Surrogate-model predictions

With ML-r²SCAN+rVV10, we obtain for Co(111) [Fm-3m]/NbC(100) [Fm-3m] a W_sep of 3.3 J/m2.
With ML-r²SCAN+rVV10, we obtain for ScAs(100) [Fm-3m]/Nb2AlC(0001) [P63/mmc] a W_sep of 3.3 J/m2.
Calculations on Nd2O2Se(01-11) [P-3m1]/AlN(10-10) [P63mc] with ML-r²SCAN+rVV10 yield a W_sep of 1.4 J/m2.
With ML-r²SCAN+rVV10, we obtain for Ag(111) [Fm-3m]/Sr2ZnN2(001) [I4/mmm] (remark: this method failed a lab check: work of separation) a W_sep of 0.8 J/m2.